Estimates, from a fitted model

# ML-estimated average atomic volume [Å³]; ML-estimated Debye characteristic temperature [K]
As3Na2Pd6Te14 27 160
Rb₄TiO₄ 22 210
Ba₂SiTe₅ 36 160
triclinic Cs₁₃Nb₂Ga₆Sb₁₀ (#2) 40 120
orthorhombic Mg₂InSbN₄ (#31) 13.8 490
BaSi₂Au₂ 21 260
NdGaO₄ 12.4 450
AlBrS₄Sb₂ 25 210
PrGe₂Os₂ 18.2 280
Ge₂.₈Si₀.₂N₄ 12.0 630
TmPtGe 18.6 260
FeCl2.75Br0.25 (R-3) 24 200
Ti₀.₆TlCu₁.₄Se₂ 23 180
TaVF₆ 15.2 270
BZr₂N 13.0 610
Ca₂B₈Ru₇ 11.8 500
YbHg(SeCS)₄ 24 150
LiNi₁₃Yb₈ 15.7 250
CuSbSe₂O₈ 13.5 320
orthorhombic CS₂Cl₄O (#62) 25 150
BaNdCuO3Cl 16.3 330
SnH₇Br₃O₄ 14.4 210
BaPtF₂ 18.0 220
Ti2MoC3 (Pbam) 10.3 840